Learned estimates of DFT results for materials that may not exist:

Sn$_{21}$Ge$_6$Te$_{20}$Se$_{10}$ [Pmm2], (100) surface
functional: ML-r2SCAN+rVV10
surface energy: 0.32 J/m²

non-crystalline La$_{20.1}$Si$_{18.5}$O$_{49.7}$N$_{11.7}$
functional: ML-HSE06
remark: a learned potential made the glass
estimated band gap including tail states: 4.48 eV

YPd$_2$Zn$_{20}$ [Fd$\bar{3}$m], (100) surface
functional: ML-RPBE
DFT (RPBE) adsorption energy for S*: -1.78 eV

β-Al$_{0.25}$In$_{0.5}$Ga$_{1.25}$O$_3$/β-Al$_{0.5}$In$_{0.5}$GaO$_3$ interface, strained to β-Al$_{0.5}$In$_{0.5}$GaO$_3$ (001)
functional: an ML model of a dielectric-dependent hybrid + spin-orbit coupling
remark: this method failed a lab check
valence band offset E$_v$(β-Al$_{0.25}$In$_{0.5}$Ga$_{1.25}$O$_3$) − E$_v$(β-Al$_{0.5}$In$_{0.5}$GaO$_3$): -0.05 eV